1. LiAlW₂O₈ (C2/c): ML-r2SCAN + SOC spin-splitting strength α in the conduction band 0.0000 eV Å
2. Rb2Cd2O3 (C2/m): ML-r2SCAN + SOC spin-splitting strength α in the conduction band 0.0000 eV Å